1. Zr₂Ag–c-BN (001) interface: ML-r2SCAN with HSE06 band edges (remark: this method failed a lab check) electron injection barrier 3.1 eV
2. SrVO₃–CdZnTe₂ (110) interface: ML-r2SCAN with HSE06 band edges (remark: this method failed a lab check) electron injection barrier 0.7 eV